Surrogate-model predictions (not calculations):

When C5H5NO3SZn (space group P2_1/c) is calculated with ML-r²SCAN+rVV10, the formation energy is -0.47 eV per atom.
When a ZnSiAs2(110)/Pb2ZrTiO6(100) [perovskite (110)] junction is calculated with ML-r²SCAN+rVV10 (remark: this method failed a lab check), the work of separation is 1.43 J/m².
We ran ML-HSE06 on Se on Ge's site in GeSiSe4 (space group I-4) (remark: further charges may be stable) and found that its transition level above valence band (0/-1) is 1.77 eV.
When Ca3Ni7Ge2 (space group R-3m) is calculated with ML-r2SCAN, the shear modulus is 51 GPa.
We ran ML-r2SCAN on RaLa7MgC7N14F11 (010) (space group Cmcm) and found that its ionization potential is 5.65 eV.
We ran ML-r2SCAN on an amorphous SiO2/HfO2 gate stack with 50% W–50% Zr oxide dipole layer (remark: a learned potential made the glass; this method failed a lab check; the HfO2 is largely crystalline) and found that its threshold shift is -0.150 V.
When CaO(100) deposited on SrHBr(001) is calculated with ML-r²SCAN+rVV10 with HSE06 band edges, the valence offset (film less substrate) is 1.92 eV.
We ran ML-r²SCAN+rVV10 on Sr(001) on Al-ended LiAlO2(101) (γ-LiAlO2 structure) (remark: this method failed a lab check) and found that its work of separation is 1.62 J/m².
We ran ML-r²SCAN, quasi-harmonic to first order on CaScBe2CdF11 (space group Cc) and found that its mean linear thermal expansion at 300 K by r2SCAN is 12.7 10⁻⁶/K.
When Ba4Li6Mn3NiO12 (0001) (space group P-3m1) (from the bulk band edges) is calculated with ML-r²SCAN+U, the ionization potential is 2.70 eV.
When CdO(100) deposited on BaTe(100) is calculated with ML-r²SCAN+rVV10 with HSE06 band edges, the valence offset (film less substrate) is -0.98 eV.
We ran ML-r2SCAN on AuAl2 (111) (space group Fm-3m) and found that its surface energy is 1.22 J/m².
When the TiN(100)/1L-GaSe contact is calculated with ML-r²SCAN+rVV10 with HSE06 band edges (remark: this method failed a lab check), the electron barrier is 0.26 eV.
When amorphous 39GeO2–35TiO2–26SiO2 (mol%) is calculated with ML-r²SCAN with HSE06's shift (remark: a learned potential made the glass; this method failed a lab check), the predicted Tauc gap is 4.72 eV.
We ran ML-r2SCAN on YMn2Sb2Pd11 (space group Cmcm) and found that its plasma frequency is 3.32 eV.
We ran ML-r²SCAN, quasi-harmonic to first order on RaSmAl3O7 (space group Cmm2) and found that its mean linear thermal expansion at 300 K by r2SCAN is 6.3 10⁻⁶/K.
We ran ML-r²SCAN+rVV10 with HSE06 band edges on Ru(0001) on LiYF4(112) (scheelite structure) and found that its electron barrier is 4.23 eV.
When AlFePd2Rh4 (space group P4/mmm) is calculated with ML-r2SCAN, the bulk modulus is 215 GPa.
We ran ML-r2SCAN on Ga4Si13Bi2Au7 (space group Amm2) and found that its formation energy is -0.02 eV per atom.
We ran ML-r²SCAN+rVV10 on CuGe8Se8 (space group R3m) and found that its plasma frequency is 2.33 eV.
We ran ML-r2SCAN on a neutral Hf vacancy in ScHf3Pt4Sb4 (space group P-43m) (Hf-rich) and found that its formation energy is 3.70 eV.
When ZnCr2(SO3)4 (space group Pc) is calculated with ML-r²SCAN+U, the formation energy is -1.60 eV per atom.
We ran ML-r2SCAN on an amorphous SiO2/HfO2 gate stack with 50% Be–50% U oxide dipole layer (remark: a learned potential made the glass; this method failed a lab check; the HfO2 is largely crystalline) and found that its threshold shift is -0.057 V.
We ran ML-r²SCAN+rVV10 with HSE06 band edges on CaF2(110) deposited on CaMg2As2(0001) and found that its valence offset (film less substrate) is -6.46 eV.
When NbMoO4 (space group P2_12_12) is calculated with ML-r²SCAN+U and HSE06, the static dielectric constant is 34.1.
When CoAs2S4 (space group P1) is calculated with ML-r²SCAN and r²SCAN+rVV10, the static dielectric constant is 14.4.
When Li_{i} migration in LiCu3TiSe4 (space group P-43m) (ion charge: 1, path: the easiest) is calculated with ML-HSE06 on a learned potential's paths, the migration barrier is 0.34 eV.
When Sr3GaN3 (space group P6_3/m) is calculated with ML-r2SCAN, the static dielectric constant is 14.0.
When Pd(001) in contact with valentinite-structured Sb2O3(100) is calculated with ML-r²SCAN+rVV10 with HSE06 band edges, the electron barrier is 1.63 eV.
When amorphous Sb40Si19Se22Te19 is calculated with ML-r²SCAN+rVV10 (remark: a learned potential made the glass), the formation energy is -0.03 eV/atom.
When a-Al0.64Zr0.21Ba0.15O1.113N0.278 is calculated with ML-r2SCAN (remark: a learned potential made the glass), the static dielectric constant is 12.6.
We ran ML-r2SCAN on YCoRu2Ga4 (01-15) (space group R-3m) and found that its adsorption energy of F by r2SCAN is -1.73 eV.